Output of a DFT surrogate (not calculations)

GaN–a-La0.7Lu0.3O0.91N0.39 interface
functional: ML-r2SCAN with hybrid band edges
remark: a learned potential made the glass; this method failed a lab check
conduction band step from GaN to La0.7Lu0.3O0.91N0.39: 0.68 eV

Ba3LaTa3O12 (P63)
functional: ML-r2SCAN
formation energy per atom: -3.37 eV/atom